Estimates, from a fitted model

Each compound, then its ML-estimated atomic volume [Å³]
H9AuV5Br3N (Pnma), 12.05
NdRhBi, 23.2
K$_{2}$MgP$_{2}$H$_{6}$O$_{8}$, 11.61
lithium thulium oxide, 12.42
Sr$_{3}$Mo$_{2}$SeO$_{11}$ (P$\bar{1}$, #2), 14.57
CuH$_{6}$C$_{4}$O$_{2}$N$_{6}$, 10.09
CaP$_{6}$H$_{16}$N$_{4}$O$_{18}$, 10.05
GaBi$_{5}$P$_{5}$C$_{6}$F$_{5}$, 20.8
KCuLiP$_{2}$O$_{7}$ (P2$_{1}$/c, #14), 13.07
LiCa$_{3}$CrTe$_{6}$ (R$\bar{3}$c, #167), 28.3
Tb$_{2}$(WO$_{4}$)$_{3}$, 14.29
MnV$_{4}$H$_{18}$I$_{4}$N$_{4}$O$_{12}$, 12.98
Re2PO9 (Cmc21), 14.70
Gd$_{5}$Sb$_{3}$Pt$_{10}$, 20.0
Na$_{2}$Cu (I4/mcm, #140), 26.7
Zr$_{3}$Ag$_{4}$Ga$_{2}$, 18.37